## Cu₂GeLi₂S₄ (C222, No. 21)
ML-DD-RSH-CAM with spin-orbit coupling results
estimated Eg: 3.2 eV

## Ca₄HfO₁₂Ti₃ (P2₁/c, No. 14), (001) surface
ML-DFT-r2SCAN results
surface energy per unit area: 1.3 J/m2

## LiNi₃O₆Ti₂ (C2/m, No. 12), (110) surface
ML-DFT-r2SCAN results
surface energy per unit area: 1.1 J/m2

## ZrC contact on Ga₂AsSb(110)
ML-DFT-r2SCAN results
energy per unit interface area: 0.5 J/m2

## IrNi₃O₅ (Pmn2₁, No. 31)
ML-r2SCAN+U results
formation enthalpy: -1.1 eV atom⁻¹

## ZnGa₂O₄(111) [Fd3̄m] on top of NaErS₂(0001) [R3̄m]
ML-r2SCAN+rVV10 with HSE06 band edges results
remark: 4f levels left out
valence-band edge of ZnGa₂O₄ above that of NaErS₂: -0.5 eV

## a-La₀.₆₂Si₀.₃₈O₁.₆₉
ML-DFT-r2SCAN results
remark: a learned potential made the glass
estimated bandgap with tail states: 4.4 eV

## In8As7P (F-43m), O on P's site
ML-DFT-HSE06 results
remark: further charges may be stable
(1+/0) defect level above the top of the valence band: 0.5 eV

## Co₁₀Ga₃Pr (Fmm2, No. 42), (100) surface
ML-DFT-r2SCAN results
WF: 4.1 eV

## RbHgF₃(110) [Pm3̄m] on top of PbSe(110) [Fm3̄m]
ML-r2SCAN+rVV10 with HSE06 band edges results
valence-band edge of RbHgF₃ above that of PbSe: -2.0 eV

## N₆TaW₃ (Cmmm, No. 65)
ML-DFT-r2SCAN results
shear modulus μ: 186 GPa

## Sb₂Te₂Se(0001) [R3̄m] covered by Ga(001) [Cmce]
ML-r2SCAN+rVV10 with HSE06 band edges results
remark: this method failed a lab check
electron barrier height: -0.3 eV